We used a machine-learned model to estimate what the named method would give for every value below; these are not calculations or measurements. Some random noise has been added.

The predicted work of separation (relaxed separated slabs minus the joined interface, per unit area, with the impurity on its preferred side) for Cu(111)/monoclinic tungsten trioxide-structured WO3(010) with 2.7 atoms of H per square nanometre between film and substrate (remark: not checked against measurements), using ML-r²SCAN, is 0.5 J/m^2.
The work of separation for Ca(111) deposited over Cl at a coverage of 1/2 ML on rock salt-structured TiN(110) (remark: this method has passed no lab check, and failed one on pairs that react), according to ML-r2SCAN+rVV10, is 2.28 J/m^2.
With ML-r²SCAN, the work of separation after relaxation for Ag(111)/TaN-terminated ε-Fe2N-structured Ta2N(-12-11) with 0.40 ML of N between film and substrate (remark: not checked against measurements) is 1.2 J/m^2.
Using ML-r2SCAN+rVV10, we find that the relaxed work of adhesion for the Pb(111)/berlinite-structured AlPO4(10-12) interface after the addition of 8.1e14 B atoms per square centimetre (remark: this method failed a lab check: a work of adhesion's change between two substrates) is about 0.19 J/m^2.
Property: separation energy per unit area (after relaxation, impurity kept on the side that minimizes the energy); system: the Pt3Sn(111)/S-terminated 211 MAX-structured Ti2SC(0001) interface after the addition of 9.6e14 atoms/cm² of O (remark: this method has passed no lab check, and failed one on pairs that react); ML-r2SCAN+rVV10 value: 0.64 J/m^2.
The ML-r2SCAN+rVV10 result for the relaxed separation work of Pb(001) bonded to anti-rutile-structured Ti2N(111) with B at a coverage of 1.38 ML in between (remark: this method has passed no lab check, and failed one on pairs that react) is about 0.9 J/m^2.
For an overlayer of Cr(110) on rock salt-structured KCl(110) with an amount of B equivalent to 0.17 ML at the buried interface (remark: this method failed a lab check: a work of adhesion's change between two substrates), the work of separation (relaxed separated slabs minus the joined interface, per unit area, with the impurity on its preferred side) expected from ML-r2SCAN+rVV10 is 0.69 J/m^2.
With the ML-r2SCAN+rVV10 functional, the work of adhesion (energy per area to part the interface into relaxed surfaces, leaving the impurity where the energy is lower) for the Co(0001)/monoclinic tungsten trioxide-structured WO3(001) stack with an amount of O equivalent to 2/3 ML between the layers (remark: this method failed a lab check: a work of adhesion's change between two substrates) works out to 0.3 J/m^2.
As for an interface holding 1.4e15 atoms/cm² of S between Ni(111) and bixbyite-structured Y2O3(110) (remark: this method failed a lab check: a work of adhesion's change between two substrates), the impurity-modified work of separation with ML-r2SCAN+rVV10 comes out at about 0.62 J/m^2.
Q: What is the ML-r2SCAN+rVV10 separation energy per unit area (after relaxation, impurity kept on the side that minimizes the energy) for Pt(111) in contact with andalusite-structured Al2SiO5(001) across an interface containing 4.1e14 atoms/cm² of S (remark: this method failed a lab check: a work of adhesion's change between two substrates)? A: 0.8 J/m^2.
This section concerns Cd(0001) bonded to β-YF3-structured YF3(010) with B at 3.6 atoms per nm² in between (remark: not checked against measurements), whose impurity-modified work of separation in ML-r²SCAN is about 0.1 J/m^2.
ML-r2SCAN+rVV10 puts the relaxed work of separation (impurity left on the energetically preferred surface) for TiSi-terminated Mn5Si3-structured Ti5Si3(10-11) coated with Cu(111), with 1/3 ML of Zr at the boundary (remark: this method has passed no lab check, and failed one on pairs that react) at about 3.07 J/m^2.
Density functional theory with ML-r²SCAN puts the relaxed separation energy per unit area for the interface between Pt(111) and ZrO2(001) (baddeleyite type) containing 6.5 atoms/nm² of H (remark: not checked against measurements) at about 0.5 J/m^2.
Entry for a layer of Sn(100) on a substrate of δ-MoN-structured MoN(0001) with Cl at 12.3 atoms per nm² sandwiched between them (remark: this method has passed no lab check, and failed one on pairs that react): ML-r2SCAN+rVV10 work of separation after relaxation = 1.28 J/m^2.
